These calculated values have been blurred a little, so none is exact

At the approximate HSE06 level, the N_O-Al_Si associate in tetragonal HfSiO4 (I4_1/amd, #141) shows an Eb for EF at midgap (positive if bound) of -0.92 eV.
According to approximate HSE06, W on Hf's site next to a vacancy of O in monoclinic HfO2 (P21/c) (remark: some electrons of W_Hf–v_O(-3) may be the host's own) has an Eb for (W_Hf-V_O)′′′ from W_Hf′ + V_O′′ (positive if bound) of 1.95 eV.
According to approximate HSE06, the S_N-F_N associate in wurtzite GaN (P6_3mc, #186) has an Eb for (F_N-S_N)^••• from F_N^•• + S_N^• (positive if bound) of -1.07 eV.
According to approximate HSE06, the Y_La-Ge_La associate in hexagonal La2O3 (P-3m1, #164) (remark: Ge_La–Y_La(-1) has rearranged away from the named sites; the host may rearrange around Ge_La–Y_La(-1)) has an Eb for (Ge_La-Y_La)′ from Ge_La′ + Y_La^× (positive if bound) of 0.21 eV.